Machine-learning estimates, not calculations

Formula; Space group; System; Theory; Remark; Result
h-boron nitride; -; O_N–Sb_B complex; surrogate HSE; -; binding energy of the complex (positive means attraction) for O_N⁰ + Sb_B⁰ → (O_N-Sb_B)⁰ 3.32 eV
cubic gallium arsenide; -; In_Ga–Nb_Ga complex; surrogate HSE; -; binding energy of the complex (positive means attraction) for In_Ga⁰ + Nb_Ga⁰ → (In_Ga-Nb_Ga)⁰ 0.06 eV
wurtzite aluminum nitride; -; V_N–C_i complex; estimated HSE; -; binding energy of the complex (positive means attraction) for Fermi energy at mid-gap 2.42 eV
zinc-blende gallium phosphide; -; Ti_Ga–K_i complex; estimated HSE; -; binding energy of the complex (positive means attraction) for neutral pair from neutral constituents 0.98 eV
alpha-quartz silica; -; C_O–Se_O complex; surrogate HSE; -; binding energy of the complex (positive means attraction) for neutral pair from neutral constituents 1.01 eV
sinoite (disilicon dinitride oxide); -; Ge_Si–Si_O complex; surrogate HSE; shallow levels aren't counted; (3+/2+) CTL above the VBM 0.48 eV
wurtzite gallium nitride; P63mc, no. 186; Ni_Ga–F_i complex; ML-estimated HSE; shallow levels aren't counted; (1+/0) CTL above the VBM 0.41 eV
β-silicon nitride; P63/m, no. 176; interstitial zirconium diffusion, charge state +1; surrogate r²SCAN; -; migration barrier 1.01 eV